Machine-learning estimates, not calculations

monoclinic HfO2 (P21/c), Te on O's site next to interstitial F; ML-estimated HSE06 hybrid DFT (remark: shallow levels aren't counted); transition level (5+/3+) below Ec 4.58 eV
baddeleyite (ZrO2), interstitial oxygen next to interstitial fluorine; ML-estimated HSE06 hybrid DFT (remark: shallow levels aren't counted); transition level (+/-) below Ec 3.73 eV